Formula  Symmetry  Theory  Effective mass (holes) [m0]
hexagonal DyInO$_3$  P6$_3$/mmc, no. 194  ML-r²SCAN  2.03